According to ML-HSE06 + SOC, a Zn0.4375Mg0.5625S0.25Se0.75/GaSb0.375As0.625 heterostructure on Ge(001) (remark: this method failed a lab check) has a conduction band step from Zn0.4375Mg0.5625S0.25Se0.75 to GaAs0.625Sb0.375 of -0.2 eV.
According to ML-HSE06 + SOC, a Cd0.625Hg0.375S/GaAs heterostructure on Al0.375Ga0.625P(001) (remark: this method failed a lab check) has a conduction band step from Hg0.375Cd0.625S to GaAs of 1.1 eV.
According to ML-HSE06 + SOC, an In0.625Ga0.375As0.8125P0.1875/In0.25Al0.1875Ga0.5625Sb heterostructure on InP(001) (remark: this method failed a lab check) has a conduction band step from In0.625Ga0.375As0.8125P0.1875 to In0.25Al0.1875Ga0.5625Sb of 0.8 eV.
According to ML-HSE06 + SOC, a Ge/Ge0.625Si0.375 heterostructure on ZnS0.5Se0.5(001) (remark: this method failed a lab check) has a conduction band step from Ge to Si0.375Ge0.625 of -0.1 eV.
At the ML-HSE06 + SOC level, In0.8125Ga0.1875As0.875Sb0.125/Zn0.1875Cd0.8125Te on CdTe(001) (remark: this method failed a lab check) shows a conduction band step from In0.8125Ga0.1875As0.875Sb0.125 to Zn0.1875Cd0.8125Te of 1.2 eV.
According to ML-HSE06 + SOC, an Al0.25In0.75P/CdS heterostructure on InP(001) (remark: this method failed a lab check) has a conduction band step from In0.75Al0.25P to CdS of -0.6 eV.
According to ML-HSE06 + SOC, Si0.96875Sn0.03125/Si0.1875Ge0.8125 on Ge(110) (remark: this method failed a lab check) has a conduction band step from Si0.96875Sn0.03125 to Si0.1875Ge0.8125 of 0.4 eV.
At the ML-HSE06 + SOC level, an In0.375Al0.4375Ga0.1875N/AlN heterostructure on GaN(0001) (remark: this method failed a lab check) shows a conduction band step from In0.375Al0.4375Ga0.1875N to AlN of 1.7 eV.